{"compound": "titanium lanthanum oxide glass (Ti₀.₈La₀.₂O₁.₉)", "method": "ML-r2SCAN+rVV10", "remark": "a learned potential made the glass", "tensile modulus [GPa]": 112}
{"compound": "yttrium hafnium silicon oxide glass (Hf/(Y+Hf+Si) = 0.22, Si/(Y+Hf+Si) = 0.12)", "method": "ML-r2SCAN+rVV10", "remark": "a learned potential made the glass", "tensile modulus [GPa]": 116}
{"compound": "Te-As-La glass (32 at.% As and 25 at.% La, balance Te)", "method": "ML-r2SCAN+rVV10", "remark": "a learned potential made the glass", "tensile modulus [GPa]": 31.2}
{"compound": "silicon indium magnesium oxide glass (In/(Si+In+Mg) = 0.35, Mg/(Si+In+Mg) = 0.26)", "method": "ML-r2SCAN+rVV10", "remark": "a learned potential made the glass", "tensile modulus [GPa]": 96}